amorphous Sc84Ga8Ge8 oxide by ML-r²SCAN (remark: a learned potential made the glass) => DC dielectric constant 18.3